{"formula": "Mg6NbV11O36", "sg": "No. 8", "case": "(20-1)-oriented surface", "xc": "ML-r2SCAN meta-GGA", "specific surface energy [J m-2]": 0.63}
{"formula": "Ag3AsS4", "sg": "No. 31", "case": "(010)-oriented surface", "xc": "ML-r2SCAN meta-GGA", "specific surface energy [J m-2]": 0.18}
{"formula": "Ni2Mn3O8", "sg": "No. 186", "case": "(21-30)-oriented surface", "xc": "ML-r2SCAN meta-GGA", "specific surface energy [J m-2]": 1.40}
{"formula": "YMnPt4", "sg": "No. 187", "case": "(11-21)-oriented surface", "xc": "ML-r2SCAN meta-GGA", "specific surface energy [J m-2]": 1.65}
{"formula": "ZrTi2", "sg": "No. 63", "case": "(010)-oriented surface", "xc": "ML-r2SCAN meta-GGA", "specific surface energy [J m-2]": 1.87}
{"formula": "Ra2YO3Cl", "sg": "P4/nmm", "case": "(001) surface", "xc": "ML-r2SCAN meta-GGA", "specific surface energy [J m-2]": 0.18}
{"formula": "Ru5Al3", "sg": "No. 123", "case": "(110)-oriented surface", "xc": "ML-r2SCAN meta-GGA", "specific surface energy [J m-2]": 2.28}
{"formula": "Hf11N12", "sg": "No. 2", "case": "(001)-oriented surface", "xc": "ML-r2SCAN meta-GGA", "specific surface energy [J m-2]": 1.61}
{"formula": "AuSc4TeSe2", "sg": "No. 10", "case": "(11-1)-oriented surface", "xc": "ML-r2SCAN meta-GGA", "specific surface energy [J m-2]": 0.63}
{"formula": "BaSrTa6Zn2Ag6O24", "sg": "R-3", "case": "(10-10) surface", "xc": "ML-r2SCAN meta-GGA", "specific surface energy [J m-2]": 1.00}
{"formula": "Sr2YMg2Si4N9", "sg": "Fdd2", "case": "(111) surface", "xc": "ML-r2SCAN meta-GGA", "specific surface energy [J m-2]": 1.75}
{"formula": "Mg3YPt4", "sg": "No. 139", "case": "(103)-oriented surface", "xc": "ML-r2SCAN meta-GGA", "specific surface energy [J m-2]": 1.36}
{"formula": "V5SiTe2", "sg": "I4/mcm", "case": "(102) surface", "xc": "ML-r2SCAN meta-GGA", "specific surface energy [J m-2]": 1.24}
{"formula": "Mo3N4", "sg": "No. 60", "case": "(001)-oriented surface", "xc": "ML-r2SCAN meta-GGA", "specific surface energy [J m-2]": 2.21}
{"formula": "Y2CuS4", "sg": "No. 14", "case": "(10-2)-oriented surface", "xc": "ML-r2SCAN meta-GGA", "specific surface energy [J m-2]": 0.62}
{"formula": "ScHfZr", "sg": "No. 63", "case": "(010)-oriented surface", "xc": "ML-r2SCAN meta-GGA", "specific surface energy [J m-2]": 1.55}